Learned estimates of DFT results:

Formula & Symmetry & Case & Method & Remark & Result \\
\hline
amorphous SiNaAlOx (Si:Na:Al = 57:23:20) & - & - & ML-r2SCAN with HSE06's shift & a learned potential made the glass; this method failed a lab check & estimated Tauc optical gap 6.30 eV \\
cubic C(111) covered by Re(0001) & - & - & ML-r2SCAN+rVV10 with HSE06 band edges & this method failed a lab check & n-type Schottky barrier height 4.42 eV \\
amorphous InTiBiOx (In:Ti:Bi = 61:26:13) & - & - & ML-r2SCAN+rVV10 & a learned potential made the glass & Young's modulus (Y) 97 GPa \\
amorphous Ge24In5Se71 & - & - & ML-r2SCAN+rVV10 & a learned potential made the glass & energy of formation from the elements -0.20 eV atom⁻¹ \\
Th3CoCd3(100) slab & Fd-3m & - & ML-RPBE & - & adsorption energy of atomic hydrogen at the GGA-RPBE level -0.57 eV \\
Ge0.875Sn0.125/Si0.09375Ge0.90625 on GaAs(110) & - & - & ML-HSE06 + SOC & this method failed a lab check & E_c(Si0.09375Ge0.90625) - E_c(Ge0.875Sn0.125) 0.18 eV \\
ScGa2Sb3CO14 & Cmmm & temperature: 300 & ML-r2SCAN & - & lattice contribution to the thermal conductivity at 300 K (directional average, single isotope per element, r2SCAN + BTE) 16.1 W m⁻¹ K⁻¹ \\
Rb6CaBr8 & R-3 & - & ML-r2SCAN+rVV10 & - & effective mass of holes 12.4 mₑ \\
MnW gate on a-SiO2 & - & - & ML-r2SCAN & a learned potential made the glass; this method failed a lab check & effective work function 4.20 eV \\
Be3P2 & Pn-3m & P vacancy defect & ML-DD-RSH-CAM & further charges may be stable & ε(+1/0) − E_v 1.27 eV \\
Mg4Nb2O9(0001) covered by Au(110), fit 2 & - & - & ML-r2SCAN+rVV10 with HSE06 band edges & this method failed a lab check & n-type Schottky barrier height 2.60 eV \\
PbZr0.25Sn0.75O3/LaGa0.5In0.5O3 heterojunction, (001) orientation, at the in-plane lattice constant of AgNbO3 & - & - & an ML model of a dielectric-dependent hybrid + SOC & this method failed a lab check & E_v(PbZr0.25Sn0.75O3) - E_v(LaGa0.5In0.5O3) 0.69 eV \\
Ag4TlHf3NbO12 & P3m1 & - & ML-G0W0 with spin-orbit coupling & - & estimated band-gap energy 2.50 eV \\
Fe8Ge3Te18O51 & C2/c & - & ML-r2SCAN+U & - & bulk modulus B 52 GPa \\
KBSe2O8 & P4/ncc & - & ML-r2SCAN & without LO-TO splitting & highest-frequency Γ mode without LO–TO splitting 1126 cm⁻¹ \\
KLiO & Pnma & - & ML-r2SCAN & - & static dielectric constant ε_0 8.7 \\
Zn3SrTe4(11-20) slab & P3m1 & - & ML-r2SCAN+rVV10 & - & VBM depth below vacuum 5.08 eV \\
PtSn4 on F-terminated diamond(110) & - & - & ML-r2SCAN & - & interface energy -4.08 J/m^2 \\
In2S(02-21) slab & P-3m1 & - & ML-r2SCAN+rVV10 & - & vacuum work function 3.72 eV \\
ZrSiO4(100)/AgInO2(01-12) junction & - & - & ML-r2SCAN+rVV10 with HSE06 band edges & - & E_v(ZrSiO4) - E_v(AgInO2) -1.83 eV \\
PtSi–InAlP2(001) interface & - & - & ML-r2SCAN & - & interface energy 0.70 J/m^2 \\
HfTiZn & P4/mmm & - & ML-r2SCAN & - & ΔE_f -0.15 eV atom⁻¹ \\
ThHg2Sn & I4/mmm & - & ML-r2SCAN & - & resistivity ρ at 300 K 32.9 micro-ohm cm \\
ordered YSe0.2S0.8 & C2/m & - & ML-r2SCAN & - & bulk modulus B 95 GPa \\